Q: What does ML-DD-RSH-CAM with spin-orbit coupling give for ordered MgTe₀.₅Se₀.₅ [R3m, no. 160]?
A: The predicted bandgap is 3.13 eV.

Q: What does ML-hybrid DFT (HSE06) give for ZnBiKTe₃ [P2₁/m, no. 11]?
A: The predicted bandgap is 1.63 eV.

Q: What does ML-DD-r2SCANH with spin-orbit coupling give for TiSe₂O₈ [P2/c, no. 13]?
A: The predicted bandgap is 5.77 eV.

Task: estimate the ML-hybrid DFT (HSE06) result for Ru₃Ca₂S₈ [C2/m, no. 12].
Answer: predicted bandgap 1.08 eV

Task: estimate the ML-DD-r2SCANH with spin-orbit coupling result for WVLiO₆ [R3m, no. 160].
Answer: predicted bandgap 4.23 eV

Task: estimate the ML-hybrid DFT (HSE06) result for PbReZr₂LiSr₂O₁₁ [P-1, no. 2].
Answer: predicted bandgap 2.17 eV

Q: What does ML-hybrid DFT (HSE06) give for NaFeVTe3 [I4/mmm]?
A: The predicted bandgap is 0.00 eV.

Task: estimate the ML-hybrid DFT (HSE06) result for InTlNa₂Cl₆ [R3, no. 146].
Answer: predicted bandgap 4.25 eV